Approximate values from a learned model for real and hypothetical materials:

[ML-r²SCAN with HSE06 band edges] SrSO3 in Pnma, O vacancy (remark: further charges may be stable): (0/1+) level relative to the valence band maximum = 2.1 eV